rhombohedral ThSm3N4 (R-3m, rhombohedral), (01-12) surface plane
functional: an ML model of the study of adsorption in HSE06 (starting from r2SCAN's structures)
hybrid-DFT (HSE06) adsorption energy for *S: -2.46 eV

monoclinic Ir2TiSr6O12 (C2/m, monoclinic), (31-1) surface plane
functional: ML-RPBE
energy of adsorption of OH (GGA-RPBE): -0.40 eV

trigonal Al2Sc4O9 (P-3c1, trigonal), (0001) surface plane
functional: ML-r2SCAN
F adsorption energy (r2SCAN): 0.31 eV

Pt3B2 (P4/mbm), (201) surface
functional: an ML model of the study of adsorption in HSE06+D4 (starting from r2SCAN's structures)
N adsorption energy (HSE06+D4): -0.30 eV

cubic AlRb2CsGe2Te3 (P2_13, cubic), (100) surface plane
functional: ML-RPBE
hydrogen adsorption energy calculated with the RPBE functional: 0.29 eV

tetragonal BeTi6BaS2 (P4mm, tetragonal), (001) surface plane
functional: ML-RPBE
hydrogen adsorption energy calculated with the RPBE functional: -0.25 eV

monoclinic B5Ir2O12 (C2/m, monoclinic), (101) surface plane
functional: ML-r2SCAN
adsorption energy of CH3 calculated with the r²SCAN functional: -0.41 eV

monoclinic ZrGe8Si3S24 (C2, monoclinic), (100) surface plane
functional: an ML model of the study of adsorption in HSE06+D4 (starting from r2SCAN's structures)
energy of adsorption of CO from the D4-corrected HSE06 hybrid functional: -0.45 eV

orthorhombic Ta5Sc4Zr6N3O2 (Immm, orthorhombic), (103) surface plane
functional: an ML model of the study of adsorption in HSE06+D4 (starting from r2SCAN's structures)
energy of adsorption of CO from the D4-corrected HSE06 hybrid functional: -3.88 eV

TlInO2 (I4/mcm), (110) surface
functional: ML-RPBE
carbon adsorption energy calculated with the RPBE functional: 4.67 eV

orthorhombic AlZr2Ge3 (Amm2, orthorhombic), (102) surface plane
functional: an ML model of the study of adsorption in HSE06+D4 (starting from r2SCAN's structures)
H adsorption energy (HSE06+D4): -0.62 eV

orthorhombic NiZr2Zn (Cmcm, orthorhombic), (110) surface plane
functional: ML-RPBE
energy of adsorption of CO (GGA-RPBE): -1.99 eV

Pd6Y7 (I4/mmm), (110) surface
functional: an ML model of the study of adsorption in HSE06 (starting from r2SCAN's structures)
energy of adsorption of CO from the Heyd–Scuseria–Ernzerhof (HSE06) functional: -2.00 eV

tetragonal Au3Ti (I4/mmm, tetragonal), (001) surface plane
functional: ML-r2SCAN
H adsorption energy (r2SCAN): -0.06 eV

Y4Sc2O9 (P21/c), (010) surface
functional: an ML model of the study of adsorption in HSE06+D4 (starting from r2SCAN's structures)
H adsorption energy (HSE06+D4): 0.32 eV

tetragonal PtCuO2 (P4_2/nmc, tetragonal), (110) surface plane
functional: an ML model of the study of adsorption in HSE06+D4 (starting from r2SCAN's structures)
H adsorption energy (HSE06+D4): -1.49 eV

tetragonal ZnErAsO (P4/nmm, tetragonal), (102) surface plane
functional: an ML model of the study of adsorption in HSE06 (starting from r2SCAN's structures)
energy of adsorption of OH from the Heyd–Scuseria–Ernzerhof (HSE06) functional: -0.24 eV

tetragonal Al4Rh (I4/m, tetragonal), (001) surface plane
functional: an ML model of the study of adsorption in HSE06+D4 (starting from r2SCAN+rVV10's structures)
S adsorption energy (HSE06+D4): -2.00 eV

cubic YTaNi2 (Fm-3m, cubic), (110) surface plane
functional: an ML model of the study of adsorption in HSE06+D4 (starting from r2SCAN's structures)
energy of adsorption of CO from the D4-corrected HSE06 hybrid functional: -2.88 eV

trigonal Mg3Zr2 (P-3m1, trigonal), (01-11) surface plane
functional: ML-RPBE
nitrogen adsorption energy calculated with the RPBE functional: -2.11 eV

monoclinic Pd3Sb4 (C2/m, monoclinic), (100) surface plane
functional: an ML model of the study of adsorption in HSE06+D4 (starting from r2SCAN's structures)
energy of adsorption of CO from the D4-corrected HSE06 hybrid functional: -0.51 eV

CrIr2Zn (P4/mmm), (201) surface
functional: ML-r2SCAN
adsorption energy of NH3 calculated with the r²SCAN functional: -1.11 eV

monoclinic ordered MgGe0.75Si0.25 (P2_1/m, monoclinic), (012) surface plane
functional: ML-RPBE
energy of adsorption of CO (GGA-RPBE): -0.42 eV

monoclinic NiCd4Cu4O9 (Cm, monoclinic), (100) surface plane
functional: an ML model of the study of adsorption in HSE06 (starting from r2SCAN's structures)
energy of adsorption of OH from the Heyd–Scuseria–Ernzerhof (HSE06) functional: 1.21 eV